Machine-learning estimates, not calculations

Task: estimate the estimated r2SCAN+rVV10 result for Fe$_3$Al(110) grown on ZnSnP$_2$(101) (remark: this method failed a lab check: work of separation).
Answer: work of separation 2.33 J m⁻²